| compound | space group | case | theory | remark | result |
|---|---|---|---|---|---|
| Ir(001) bonded to LaInO3(100) | - | - | ML-r2SCAN+rVV10 with HSE06 band edges | - | electron barrier height 1.8 eV |
| indium | P6_3/mmc | dilute Si impurity | ML-r²SCAN | - | heat of solution ΔH_sol from the pure element 1.2 eV |
| LaScO3–Y0.5Bi0.5ScO3 heterointerface, pseudomorphic on SrSnO3(001) | - | - | an ML model of a dielectric-dependent hybrid + spin-orbit coupling | this method failed a lab check | conduction band discontinuity ΔE_c (positive if higher in Y0.5Bi0.5ScO3) -1.2 eV |
| iridium | Fm-3m | dilute As impurity | ML-r²SCAN | - | heat of solution ΔH_sol from the pure element 1.6 eV |
| PtY2CaO6 | R-3 | - | ML-r²SCAN | - | effective mass of electrons 3 mₑ |
| B26H38N2 | P-1 | - | ML-r2SCAN+rVV10 | - | predicted electronic band gap 4.7 eV |
| Ti2AlN(0001) on top of Si2CN4(100) | - | - | ML-r2SCAN+rVV10 with HSE06 band edges | this method failed a lab check | electron barrier height 2.6 eV |
| Cu6TaNbSe8 | F-43m | at 300 K | ML-r²SCAN | - | k_L (no isotope scattering) 5 W/m-K |
| amorphous Sb38Ge16Se46 | - | - | ML-r²SCAN | a learned potential made the glass | dielectric constant κ (static) 25 |
| K2Ag2SiS4 | Fddd | at 300 K | ML-r²SCAN | - | k_L (no isotope scattering) 0.5 W/m-K |
| ordered Ag2Te0.75Se0.25 | P1 | (1-10) surface plane | ML-r²SCAN | - | ionisation energy 5.2 eV |
| AgCu3P8 | P1 | interstitial Ag diffusion, ion charge: 3, path: the easiest | ML-r2SCAN on a learned potential's paths | - | migration energy 0.4 eV |
| ZrTaSi | Fmmm | (110) surface | ML-r²SCAN | - | vacuum work function 3.6 eV |
| ScSeS | P-1 | - | ML-r²SCAN | - | isotope-pure κ_ph at T = 300 K, averaged over directions (BTE, r2SCAN) 2.7 W/m-K |
| TaC(100)/single-layer WSSe (Se side down) junction | - | - | ML-r2SCAN+rVV10 with HSE06 band edges | this method failed a lab check | electron barrier height 0.4 eV |
| CrFe | P213 | - | ML-r2SCAN, from the Fermi surface | - | directionally averaged Drude plasma energy 2.4 eV |
| triclinic HfZrO4(001) [baddeleyite (001)]/K2S3(110) heterojunction | - | - | ML-r2SCAN+rVV10 with HSE06 band edges | - | valence band discontinuity ΔE_v (positive if higher in HfZrO4) -2.6 eV |
| Cd(0001) bonded to N-ended Ti3AlN(111) | - | - | ML-r2SCAN+rVV10 | this method failed a lab check | work of separation 1.4 J m-2 |
| Zn2GeN2 | P21 | - | ML-r2SCAN, quasi-harmonic to first order | - | r2SCAN-calculated average linear thermal expansivity at T = 300 K 8 ppm/°C |
| Ag23PbTiO32P7 | P1 | - | ML-r2SCANh | - | predicted electronic band gap 1.4 eV |
| CuZnAg2Sc | P3m1 | - | ML-r²SCAN | - | predicted electronic band gap 0.0 eV |
| Ba2Co4Bi2Te3O20 | Pnma | interstitial Co | ML-r2SCAN with HSE06 band edges | further charges may be stable | charge-state transition level (+/0) referenced to the VBM 2.7 eV |
| glassy Al–Nb–W–O (15.7 at.% Al, 14.7 at.% Nb, 2.3 at.% W and 67.3 at.% O) | - | - | ML-r2SCAN with HSE06's shift | a learned potential made the glass; this method failed a lab check | predicted E_g (Tauc) 4.3 eV |
| Ag4NiZn2Y2 | P2_1 | - | ML-r²SCAN | - | predicted electronic band gap 0.0 eV |